Learned estimates of DFT results for known or invented materials

Pd12Ga3In2AlMg6 (space group #162) was studied in ML-r2SCAN, where its bulk modulus −V(∂P/∂V) equals 126 GPa. Te(NH2)Cl (space group Pmma) was studied in ML-r²SCAN+rVV10, where its bulk modulus −V(∂P/∂V) equals 21 GPa.